Learned estimates of DFT results (not first-principles results)

Within ML-r²SCAN+rVV10 with HSE06 band edges, a samarium substitutional on cadmium (Sm_Cd) in AgCd₂InS₄ (space group I4̄2m) (remark: further charges may be stable; 4f levels left out) is found to have a (+1/0) CTL above the VBM of 1.74 eV.
Within ML-DD-RSH-CAM, a fluorine substitutional on selenium (F_Se) in As₂S₂Se (space group P2₁/c) (remark: further charges may be stable) is found to have a (+1/0) CTL above the VBM of 1.24 eV.
Within ML-HSE06 hybrid DFT, a lanthanum substitutional on barium (La_Ba) in BaSe (barium selenide) (space group Fm3̄m) (remark: further charges may be stable) is found to have a (+1/0) CTL above the VBM of 2.79 eV.
An aluminum substitutional on magnesium (Al_Mg) in MgSc₂S₄ (magnesium scandium sulfide) (space group Fd3̄m) was studied in ML-r²SCAN with HSE06 band edges (remark: further charges may be stable), where its (+1/0) CTL above the VBM equals 2.61 eV.
A lanthanum substitutional on zinc (La_Zn) in MgTe₄Zn₃ (space group P4̄3m) was studied in ML-HSE06 hybrid DFT (remark: further charges may be stable), where its (+1/0) CTL above the VBM equals 2.24 eV.
Within ML-HSE06 hybrid DFT, a neodymium substitutional on strontium (Nd_Sr) in Ba₄O₅Sr (space group I4/m) (remark: further charges may be stable; 4f levels left out) is found to have a (+1/0) CTL above the VBM of 3.51 eV.
B vacancy in Zn2B4Se13 (space group P21/c) was studied in ML-HSE06 hybrid DFT (remark: further charges may be stable), where its (+1/0) CTL above the VBM equals 0.62 eV.
F on S's site in GeSeS (space group C2/m) was studied in ML-r²SCAN+rVV10 with HSE06 band edges (remark: further charges may be stable), where its (+1/0) CTL above the VBM equals 1.04 eV.
Within ML-r²SCAN with HSE06 band edges, a fluorine substitutional on oxygen (F_O) in α-pentalithium aluminate (remark: further charges may be stable) is found to have a (+1/0) CTL above the VBM of 5.61 eV.
A chlorine substitutional on selenium (Cl_Se) in AlCu₂GaSe₄ (space group I4̄2m) was studied in ML-HSE06 hybrid DFT (remark: further charges may be stable), where its (+1/0) CTL above the VBM equals 1.28 eV.
A boron interstitial (Bᵢ) in Ni₃(BO₃)₂ (nickel orthoborate) (space group Pnnm) was studied in ML-HSE06 hybrid DFT (remark: further charges may be stable), where its (+1/0) CTL above the VBM equals 3.18 eV.
Within ML-HSE06 hybrid DFT, a carbon substitutional on arsenic (C_As) in As₁₄Ca₃ (space group P2₁/c) (remark: further charges may be stable) is found to have a (+1/0) CTL above the VBM of 0.39 eV.
Within ML-r²SCAN with HSE06 band edges, a chromium substitutional on tin (Cr_Sn) in Cu₂MgSnS₄ (copper magnesium tin sulfide) (space group I4̄2m) (remark: further charges may be stable) is found to have a (+1/0) CTL above the VBM of 0.27 eV.
Within ML-r²SCAN+rVV10 with HSE06 band edges, a lanthanum substitutional on strontium (La_Sr) in As₂MgSr₂ (space group Cmc2₁) (remark: further charges may be stable) is found to have a (+1/0) CTL above the VBM of 1.81 eV.
Within ML-r²SCAN with HSE06 band edges, a fluorine monovacancy (V_F) in AgF₄Fr (space group Immm) (remark: further charges may be stable) is found to have a (+1/0) CTL above the VBM of 1.56 eV.
A chromium substitutional on niobium (Cr_Nb) in Ca₂GaNbO₆ (space group I4/m) was studied in ML-r²SCAN with HSE06 band edges (remark: further charges may be stable), where its (+1/0) CTL above the VBM equals 1.49 eV.
Within ML-HSE06 hybrid DFT, Zr on Mg's site in MgSnAs2 (space group I-42d) (remark: further charges may be stable) is found to have a (+1/0) CTL above the VBM of 1.22 eV.
An indium interstitial (Inᵢ) in GaIn₂N₃ (space group Cm) was studied in ML-r²SCAN with HSE06 band edges (remark: further charges may be stable), where its (+1/0) CTL above the VBM equals 1.24 eV.
Within ML-HSE06 hybrid DFT, Eu on Ag's site in Ag10Si4O13 (space group P-1) (remark: further charges may be stable) is found to have a (+1/0) CTL above the VBM of 1.68 eV.
Within ML-r²SCAN with HSE06 band edges, a hydrogen substitutional on oxygen (H_O) in apatite-type SVAP (remark: further charges may be stable) is found to have a (+1/0) CTL above the VBM of 3.82 eV.
Within ML-DD-RSH-CAM, a nitrogen monovacancy (V_N) in Sc₂(CN₂)₃ (scandium carbodiimide) (space group R3̄c) (remark: further charges may be stable) is found to have a (+1/0) CTL above the VBM of 4.64 eV.
Within ML-r²SCAN with HSE06 band edges, a europium substitutional on calcium (Eu_Ca) in Ca₂O₄Zr (space group Pbam) (remark: further charges may be stable) is found to have a (+1/0) CTL above the VBM of 3.34 eV.
Within ML-HSE06 hybrid DFT, a molybdenum-on-magnesium antisite defect (Mo_Mg) in Mg₃MoO₉Se (space group C2/c) (remark: further charges may be stable) is found to have a (+1/0) CTL above the VBM of 3.60 eV.
Mg on Cu's site in AgCu2AsS4 (space group I-42m) was studied in ML-HSE06 hybrid DFT (remark: further charges may be stable), where its (+1/0) CTL above the VBM equals 1.16 eV.
Within ML-r²SCAN+rVV10 with HSE06 band edges, a bromine substitutional on sulfur (Br_S) in P₆S₁₈Zn₄ (space group C2/m) (remark: further charges may be stable) is found to have a (+1/0) CTL above the VBM of 1.48 eV.
Within ML-DD-RSH-CAM, a nitrogen substitutional on oxygen (N_O) in Ca₂O₁₅Ru₅ (space group Cm) (remark: further charges may be stable) is found to have a (+1/0) CTL above the VBM of 0.78 eV.
Within ML-DD-RSH-CAM, a chlorine substitutional on selenium (Cl_Se) in ScSe₃Si (space group R3̄) (remark: further charges may be stable) is found to have a (+1/0) CTL above the VBM of 2.14 eV.
Within ML-HSE06 hybrid DFT, N vacancy in WN2 (space group P63/mmc) (remark: further charges may be stable) is found to have a (+1/0) CTL above the VBM of 0.63 eV.
Within ML-HSE06 hybrid DFT, N on Si's site in BaSi4O9 (space group P-6c2) (remark: further charges may be stable) is found to have a (+1/0) CTL above the VBM of 1.47 eV.
Within ML-r²SCAN with HSE06 band edges, As vacancy in CaSiAs2S6 (space group Cm) (remark: further charges may be stable) is found to have a (+1/0) CTL above the VBM of 0.92 eV.
Ta on In's site in InTaO4 (space group I41/a) was studied in ML-r²SCAN with HSE06 band edges (remark: further charges may be stable), where its (+1/0) CTL above the VBM equals 4.68 eV.
Interstitial Cs in Cs4MgBi2 (space group P21/c) was studied in ML-r²SCAN+rVV10 with HSE06 band edges (remark: further charges may be stable), where its (+1/0) CTL above the VBM equals 0.82 eV.